ML estimates for materials that may not exist.

ML-HSE run on TlAc2BO6 (space group P-1) finished: estimated energy band gap = 3.1 eV
ML-HSE run on Zn4Al2Si2O11 (space group C2) finished: estimated energy band gap = 4.9 eV
ML-HSE06+D3 run on Er2S3 (space group Pnma) (remark: 4f levels left out) finished: estimated energy band gap = 1.3 eV
ML-HSE run on Ba3GdInS6 (space group R-3c) finished: estimated energy band gap = 3.3 eV
ML-G0W0 with spin-orbit coupling run on CrGaSb2TeSe2 (space group R3m) finished: estimated energy band gap = 0.6 eV
ML-HSE run on AgBeRhO3 (space group P-1) finished: estimated energy band gap = 2.5 eV
ML-HSE run on NiC4O4 (space group Pa-3) finished: estimated energy band gap = 5.5 eV
ML-HSE06 with spin-orbit coupling run on MgMn3Se4 (space group Pmn21) finished: estimated energy band gap = 3.3 eV